orthorhombic C16H8F2Sb2O2 (Pmma, #51)
functional: ML-r2SCAN+rVV10
effective mass of electrons: 2.00 m0

rhombohedral Br6OsRb (R-3m, #166)
functional: ML-r2SCAN+rVV10
effective mass of electrons: 2.9 m0

monoclinic KNbP2S8 (C2/c, #15)
functional: ML-r2SCAN
effective mass of electrons: 3.1 m0

orthorhombic La2O7ThTi (Cmcm, #63)
functional: ML-r2SCAN+rVV10
effective mass of electrons: 3.1 m0

Mg2Al2S2Se3 (P-3m1)
functional: ML-r2SCAN+rVV10
effective mass of electrons: 0.35 m0

monoclinic BaGeO8P2 (P21/m, #11)
functional: ML-r2SCAN+U
effective mass of electrons: 0.61 m0

Rb4CdW2O6F6 (R-3m)
functional: ML-r2SCAN+rVV10
effective mass of electrons: 5.5 m0

triclinic As12CoIr2LaOs3Sb6 (P-1, #2)
functional: ML-r2SCAN
effective mass of electrons: 0.61 m0

tetragonal AmFe2Ga3La4O18Se (I-4, #82)
functional: ML-r2SCAN+U
effective mass of electrons: 18.0 m0

orthorhombic Ba2Ge2Te5 (Pna21, #33)
functional: ML-r2SCAN+rVV10
effective mass of electrons: 0.55 m0

monoclinic Mn4O24Sb3Sc4Ta (C2/c, #15)
functional: ML-r2SCAN+U
effective mass of electrons: 3.0 m0

Rb3ScV2O8 (P-3m1)
functional: ML-r2SCAN+rVV10
effective mass of electrons: 1.56 m0

orthorhombic BeLi2O2 (Pmma, #51)
functional: ML-r2SCAN
effective mass of electrons: 0.64 m0

tetragonal C2LaN4Na (I422, #97)
functional: ML-r2SCAN
effective mass of electrons: 1.53 m0

trigonal CdO6PdSe (P-31c, #163)
functional: ML-r2SCAN+rVV10
effective mass of electrons: 1.67 m0

Ruddlesden-Popper Ba4S10Zr3 (I4/mmm, #139)
functional: ML-r2SCAN+rVV10
effective mass of electrons: 0.28 m0